Surrogate-model predictions

Formula, Functional, Ideal work of separation [J/m²]
Fm-3m TaC(100) on P63/mmc Ti2InN(0001), surrogate r2SCAN+rVV10, 4
film of MoO₂(001) (P4₂/mnm) on Ti₂InN(0001) (P6₃/mmc), surrogate r2SCAN+rVV10, 4.03